Machine-learning estimates, not calculations

We ran estimated r2SCAN+rVV10 on a CuZn(110) coating on La₂SiO₅(100) (remark: this method failed a lab check: a work of adhesion's change between two substrates) and found that its work of separation (WoS) is 0.84 J m⁻².
We ran estimated r2SCAN+rVV10 on I4/mmm La2O2Te(102) on R-3c NaNO3(10-14) and found that its work of interfacial separation is 0.51 J m⁻².
When RbLuS₂(10-11) grown on As₂Te₃(001) is calculated with estimated r2SCAN+rVV10, the work of interfacial separation is 0.36 J m⁻².
When R-3m BaTiF6(10-10) on R-3m RbHoO2(10-14) is calculated with estimated r2SCAN+rVV10, the work of interfacial separation is 0.59 J m⁻².
We ran estimated r2SCAN+rVV10 on InSb(110) grown on NaI(100) and found that its work of interfacial separation is 0.23 J m⁻².
When Fm-3m Pt(110) on Fm-3m NiSi2(110) is calculated with estimated r2SCAN+rVV10, the work of interfacial separation is 4.5 J m⁻².
We ran estimated r2SCAN+rVV10 on I4/mmm HfH2(101) on P4/nmm CuMnAs(001) and found that its work of interfacial separation is 2.56 J m⁻².
When I41/amd Mo2N(001) on Pnma BiCuS2(001) is calculated with estimated r2SCAN+rVV10 (remark: this method failed a lab check: work of separation), the work of interfacial separation is 1.67 J m⁻².
When CuMnAs(001) grown on GdScO₃(100) is calculated with estimated r2SCAN+rVV10 (remark: this method failed a lab check: work of separation), the work of interfacial separation is 1.49 J m⁻².
When SrSn(001) grown on NdSb(100) is calculated with estimated r2SCAN+rVV10, the work of interfacial separation is 0.84 J m⁻².
We ran estimated r2SCAN+rVV10 on Ag(001) on TaN(11−20) (ε-TaN structure) (remark: this method has passed no lab check, and failed one on pairs that react) and found that its work of separation (WoS) is 1.3 J m⁻².
We ran estimated r2SCAN+rVV10 on CrB(010) grown on Si(100) (remark: this method failed a lab check: work of separation) and found that its work of interfacial separation is 3.68 J m⁻².
When BaZnF₄(010) grown on KPrS₂(10-14) is calculated with estimated r2SCAN+rVV10, the work of interfacial separation is 0.6 J m⁻².
We ran estimated r2SCAN+rVV10 on Ta(110) grown on SrSi₆N₈(100) (remark: this method failed a lab check: work of separation) and found that its work of interfacial separation is 3.42 J m⁻².
We ran estimated r2SCAN+rVV10 on P-62m Pd2Si(10-10) on Pbam Y4C5(010) and found that its work of interfacial separation is 3.24 J m⁻².
When Zn(0001) grown on GeSe(001) is calculated with estimated r2SCAN+rVV10 (remark: this method failed a lab check: work of separation), the work of interfacial separation is 0.54 J m⁻².
When FeAl₃Si₂(110) grown on Tl₂O(0001) is calculated with estimated r2SCAN+rVV10 (remark: this method failed a lab check: work of separation), the work of interfacial separation is 0.52 J m⁻².
When Na(110) on In2O3(110) (bixbyite structure) is calculated with estimated r2SCAN+rVV10 (remark: this method failed a lab check: a work of adhesion's change between two substrates), the work of separation (WoS) is 1.67 J m⁻².
When Nb₂B₃(010) grown on CoGa₃(100) is calculated with estimated r2SCAN+rVV10, the work of interfacial separation is 3.74 J m⁻².
We ran estimated r2SCAN+rVV10 on Fm-3m Cu(110) on Pnma Ni3B(010) and found that its work of interfacial separation is 4.23 J m⁻².
We ran estimated r2SCAN+rVV10 on Ti(10-10) grown on Au(110) and found that its work of interfacial separation is 4.09 J m⁻².
We ran estimated r2SCAN+rVV10 on TiGe₂(111) grown on Ti₃AlC(110) and found that its work of interfacial separation is 4.12 J m⁻².
We ran estimated r2SCAN+rVV10 on Y₅Ge₃(10-10) grown on Mn₂Au(103) and found that its work of interfacial separation is 2.39 J m⁻².
We ran estimated r2SCAN+rVV10 on HoRh(100) grown on BaMg₂Bi₂(10-11) (remark: this method failed a lab check: work of separation) and found that its work of interfacial separation is 1.93 J m⁻².